Machine-learning estimates, not calculations

{"formula": "zinc-blende GaAs", "case": "Be substituting for Ga directly beside B at a site normally held by Ga", "xc": "ML-HSE06", "binding energy of the complex formed via B_Ga(0) + Be_Ga(-1) → B_Ga–Be_Ga(-1) [eV]": -0.07}
{"formula": "c-In2O3", "case": "Nb occupying one In site directly beside substitutional Zr on the In site", "xc": "ML-predicted HSE06", "binding energy when E_F lies at the conduction band's bottom [eV]": -0.56}
{"formula": "HfZrO4", "sg": "Pc", "case": "first-neighbour pair formed by a single S atom replacing O and Y substituting for Hf, an ordered alloy", "xc": "estimated HSE06", "pair binding energy for a Fermi level at the host's own trapped hole's level [eV]": 1.04}
{"formula": "β-Si3N4", "case": "nearest-neighbor pair of O at a N site and Fe substituting for Si", "xc": "ML-HSE06", "binding energy (positive if they attract) (Fermi level at mid-gap) [eV]": 1.5}
{"formula": "α-quartz SiO2", "case": "nearest-neighbour pair of interstitial H and interstitial Be", "xc": "ML-HSE06", "equilibrium binding energy at the valence band's top [eV]": -1.71}
{"formula": "wurtzite GaN", "sg": "P63mc", "case": "complex of Na substituting for Ga and Sn at a Ga site", "xc": "ML-estimated HSE06", "complex binding energy with E_F at the valence band's top [eV]": 0.15}
{"formula": "HfO2", "sg": "Pca21", "case": "complex of As replacing a Hf atom and interstitial Mn", "xc": "surrogate HSE06", "reaction energy gain for As_Hf(-3) + Mn_i(-3) → As_Hf–Mn_i(-6) [eV]": 0.31}
{"formula": "rutile TiO2", "sg": "P42/mnm", "case": "Ag on Ti's site next to interstitial vanadium (V, which isn't a vacancy)", "xc": "estimated HSE06", "pairing energy for Ag(Ti)′ + vanadium(i)••• -> (Ag(Ti)–vanadium(i))•• (positive = bound) [eV]": 0.71}
{"formula": "4H-SiC", "case": "Ag on Si's site next to Sr on Si's site", "xc": "surrogate HSE06", "complex binding energy, Ag_Si(-3) + Sr_Si(-2) → Ag_Si–Sr_Si(-5) [eV]": -1.68}
{"formula": "2H-MoS2", "case": "substitutional titanium on the molybdenum sublattice paired with interstitial cobalt", "xc": "ML-predicted HSE06", "binding energy in the neutral charge state [eV]": 1.75}
{"formula": "zinc-blende ZnSe", "case": "Cr interstitial with interstitial F as its nearest neighbour", "xc": "estimated HSE06", "fixed-charge binding energy (q = +1) [eV]": 1.06}
{"formula": "wurtzite ZnO", "case": "Li_Zn substitutional defect adjacent to P on the O sublattice", "xc": "ML-estimated HSE06", "equilibrium binding energy at mid-gap [eV]": 0.77}
{"formula": "diamond (C)", "case": "vacancy left by a missing C atom paired with one Pd atom in place of a host C atom at nearest-neighbour distance", "xc": "surrogate HSE06", "complex binding energy, Pd_C(-1) + v_C(-1) → Pd_C–v_C(-2) [eV]": 8.06}
{"formula": "cubic BAs", "case": "Mg on B's site next to Ni on B's site", "xc": "ML-HSE06", "binding energy evaluated at mid-gap [eV]": -0.05}
{"formula": "Cu2O", "sg": "Pn-3m", "case": "I_O substitution paired with Mo in place of one Cu atom", "xc": "ML-predicted HSE06", "binding energy (attraction positive) for I_O(0) + Mo_Cu(+1) → I_O–Mo_Cu(+1) [eV]": 0.38}
{"formula": "ZB InP", "case": "first-neighbour pair formed by substitutional Sb on the In site and the F interstitial", "xc": "estimated HSE06", "binding energy evaluated at the valence band's top [eV]": 0.15}
{"formula": "w-AlN", "case": "single Na interstitial as a nearest neighbour of the Be_i defect", "xc": "ML-HSE06", "pair binding energy at total charge +3 [eV]": -0.88}
{"formula": "diamond-cubic Ge", "sg": "Fd-3m", "case": "Bi_Ge-Li_i complex", "xc": "ML-estimated HSE06", "neutral complex dissociation energy [eV]": 0.06}
{"formula": "β-Ga2O3", "sg": "C2/m", "case": "nearest-neighbour configuration of Sc on the Ga sublattice and a single Zn atom replacing Ga", "xc": "estimated HSE06", "E_B (neutral) [eV]": 0.06}
{"formula": "hafnon, HfSiO4", "case": "Mn-on-Si substitution paired with an empty O lattice site at nearest-neighbour distance", "xc": "surrogate HSE06", "defect-pair binding energy for Mn_Si(0) + v_O(0) → Mn_Si–v_O(0) [eV]": 2.84}
{"formula": "bixbyite Y2O3", "case": "Cl on O's site next to interstitial N", "xc": "ML-estimated HSE06", "complex binding energy for total charge +2 [eV]": -0.07}
{"formula": "monoclinic ZrO2", "case": "1NN complex of Al on the Zr sublattice with interstitial Fe", "xc": "ML-predicted HSE06", "binding energy (positive if they attract) (Al_Zr(-1) + Fe_i(+1) → Al_Zr–Fe_i(0)) [eV]": 0.95}
{"formula": "bixbyite Sc2O3", "case": "Ge occupying one Sc site paired with the B-on-Sc substitution at nearest-neighbour distance", "xc": "surrogate HSE06", "binding energy (positive if they attract) (Fermi level at mid-gap) [eV]": 0.56}
{"formula": "InGaZnO4", "sg": "P2/m", "case": "Nb substituting for In next to interstitial Ga, an ordered alloy", "xc": "ML-estimated HSE06", "binding energy associated with Nb_In(+2) + Ga_i(+1) → Nb_In–Ga_i(+3) [eV]": -0.55}
{"formula": "MgO", "sg": "Fm-3m", "case": "Ti on Mg's site next to Zn on Mg's site", "xc": "surrogate HSE06", "binding energy associated with Ti_Mg(0) + Zn_Mg(-1) → Ti_Mg–Zn_Mg(-1) [eV]": 0.25}
{"formula": "zinc-blende GaP", "case": "Se on P's site next to interstitial H", "xc": "surrogate HSE06", "binding energy (positive if they attract) (between neutral defects) [eV]": 2.08}
{"formula": "orthorhombic Si2N2O", "case": "substitutional Be on the Si site paired with Mo substituting for Si at nearest-neighbour distance", "xc": "ML-predicted HSE06", "binding energy (positive if they attract) (between neutral defects) [eV]": 4.06}
{"formula": "silicon", "case": "interstitial Li next to interstitial Si", "xc": "surrogate HSE06", "stabilization energy of the pair in Li_i(+1) + Si_i(0) → Li_i–Si_i(+1) [eV]": 0.66}
{"formula": "rutile GeO2", "sg": "P42/mnm", "case": "interstitial K and an interstitial Cu atom on neighbouring sites", "xc": "ML-predicted HSE06", "equilibrium binding energy at the conduction band's bottom [eV]": 0.52}
{"formula": "rutile SnO2", "case": "single Na atom replacing Sn paired with the Cu_Sn substitutional defect at nearest-neighbour distance", "xc": "ML-estimated HSE06", "stabilization energy of the pair in Cu_Sn(0) + Na_Sn(-1) → Cu_Sn–Na_Sn(-1) [eV]": 1.59}
{"formula": "zinc-blende AlAs", "case": "Cl_As-N_As complex", "xc": "ML-HSE06", "binding energy (Fermi level at the valence band's top) [eV]": 0.2}
{"formula": "cubic CaF2", "case": "complex of an oxygen atom occupying a fluorine site and tin on the calcium site", "xc": "ML-HSE06", "energy gain upon O_F(-1) + Sn_Ca(-2) → O_F–Sn_Ca(-3) [eV]": -0.43}